Machine-learning estimates, not calculations

Q: What does surrogate r2SCAN+rVV10 give for a film of Ir(001) on PtCoO2(11−20) (remark: this method has passed no lab check, and failed one on pairs that react)?
A: The work of separation is 3.06 J/m².

Task: estimate the surrogate r2SCAN+rVV10 result for a film of CoAl(110) on Mo2C(101) (remark: this method has passed no lab check, and failed one on pairs that react).
Answer: work of separation 3.74 J/m²

Task: estimate the surrogate r2SCAN+rVV10 result for Li2Se(111) covered by cubic C(100).
Answer: work of separation 0.72 J/m²

Task: estimate the surrogate r2SCAN+rVV10 result for Hf(0001) covered by ScSe(100).
Answer: work of separation 2.14 J/m²

Task: estimate the surrogate r2SCAN+rVV10 result for Cu2CdSiTe4(001) covered by Ru(10-10) (remark: this method failed a lab check: work of separation).
Answer: work of separation 2.09 J/m²

Q: What does surrogate r2SCAN+rVV10 give for Cu(001) on InTaO4(010) (wolframite structure) (remark: this method failed a lab check: a work of adhesion's change between two substrates)?
A: The work of separation is 1.47 J/m².

Q: What does surrogate r2SCAN+rVV10 give for Zn(0001) covered by MoB2(10-14)?
A: The work of separation is 2.07 J/m².

Q: What does surrogate r2SCAN+rVV10 give for Ta2B(001) covered by V(100)?
A: The work of separation is 5.39 J/m².

Task: estimate the surrogate r2SCAN+rVV10 result for TiAl3(112) covered by Cd(10-10).
Answer: work of separation 1.81 J/m²

Task: estimate the surrogate r2SCAN+rVV10 result for ScAl3(111) covered by V(111).
Answer: work of separation 3.34 J/m²

Task: estimate the surrogate r2SCAN+rVV10 result for CoS2(100) covered by TiAl3(001).
Answer: work of separation 3.21 J/m²

Task: estimate the surrogate r2SCAN+rVV10 result for NaYS2(10-14) covered by CaZn2As2(10-11).
Answer: work of separation 0.86 J/m²

Q: What does surrogate r2SCAN+rVV10 give for TlSbTe2(11-20) covered by IrGe(001) (remark: this method failed a lab check: work of separation)?
A: The work of separation is 1.07 J/m².

Q: What does surrogate r2SCAN+rVV10 give for cubic CdS(100) covered by MgMoN2(10-12)?
A: The work of separation is 1.26 J/m².

Q: What does surrogate r2SCAN+rVV10 give for Im-3m Mo(110) on P42/mnm CoF2(110) (remark: this method failed a lab check: work of separation)?
A: The work of separation is 1.38 J/m².

Q: What does surrogate r2SCAN+rVV10 give for Cs2GeF6(110) covered by LaZn(110) (remark: this method failed a lab check: work of separation)?
A: The work of separation is 0.52 J/m².

Q: What does surrogate r2SCAN+rVV10 give for RbN3(001) covered by Co2AlSi2(01-11) (remark: this method failed a lab check: work of separation)?
A: The work of separation is 0.72 J/m².

Q: What does surrogate r2SCAN+rVV10 give for BaSnO3(110) covered by FeRh(110) (remark: this method failed a lab check: work of separation)?
A: The work of separation is 2.32 J/m².

Q: What does surrogate r2SCAN+rVV10 give for Pm-3m ThRh3(110) on R-3m CuCrO2(11-20) (remark: this method failed a lab check: work of separation)?
A: The work of separation is 2.49 J/m².

Q: What does surrogate r2SCAN+rVV10 give for Ta4AlC3(0001) covered by LaPt2(110)?
A: The work of separation is 3.86 J/m².

Q: What does surrogate r2SCAN+rVV10 give for R-3 CaPdF6(01-12) on Cmc21 Zn2PN3(100)?
A: The work of separation is 1.02 J/m².

Task: estimate the surrogate r2SCAN+rVV10 result for Im-3m W(110) on Pbcn V2C(111).
Answer: work of separation 4.91 J/m²

Q: What does surrogate r2SCAN+rVV10 give for Pbam Y4C5(100) on P-3m1 CaO2H2(0001) (remark: this method failed a lab check: work of separation)?
A: The work of separation is 0.97 J/m².

Task: estimate the surrogate r2SCAN+rVV10 result for MgCN2(01-12) covered by TmAu(100) (remark: this method failed a lab check: work of separation).
Answer: work of separation 1.1 J/m²